ML estimates for known or invented materials.

compound  space group  system  method  electron affinity [eV]
Ag₃Sr₂Tl₃Te₈(001) surface  #81  from the bulk band edges  ML-HSE06  4.46
NiSn₂O₅(010) surface  #63  from the bulk band edges  ML-r2SCAN+U  5.67
tin dioxide (SnO₂)  #62  (001) surface plane, from the bulk band edges  ML-r2SCAN  6.21
NbSbO₅(221̄) surface  #15  from the bulk band edges  ML-HSE06  4.78
BiCoO(VO₄)  #2  (100) surface plane, from the bulk band edges  ML-r2SCAN+U  3.11
Ca₂InTaO₆(001) surface  #14  from the bulk band edges  ML-r2SCAN  1.11
strontium zinc niobate (Sr₃ZnNb₂O₉)  #164  (0001) surface plane, from the bulk band edges  ML-HSE06  1.28
lead tetrafluoride (PbF₄)  #88  (101) surface plane, from the bulk band edges  ML-r2SCAN+U  7.98
tristrontium tungstate (Sr₃WO₆)  #12  (112̄) surface plane, from the bulk band edges  ML-r2SCAN  2.16
Y2Ga2GeSb2O13  Cmce  (110) surface, from the bulk band edges  ML-HSE06  4.11
ZnLaAgTe₃(130) surface  #63  from the bulk band edges  ML-r2SCAN+rVV10  3.56
Ba₃Ni₂O₈(101̄1) surface  #166  from the bulk band edges  ML-HSE06  1.92